ML-r2SCAN predicts that rhombohedral Ga4Pd3Rh [R3] has a bulk modulus B_0 of 160 GPa.

ML-r2SCAN gives orthorhombic Ga2V2Ta2GeS [Pmm2] a bulk modulus B_0 of 168 GPa.

ML-r2SCAN predicts that Lu5RhAu9 [I4mm] has a bulk modulus B_0 of 123 GPa.

ML-r2SCAN predicts that Sr3ScBi3 [C2/m] has a bulk modulus B_0 of 29.4 GPa.